# Surrogate-model predictions for possibly hypothetical materials

ML-DFT (r2SCAN) run on MgIn3Sn4 in P4/mmm finished: free-carrier plasma frequency = 8.2 eV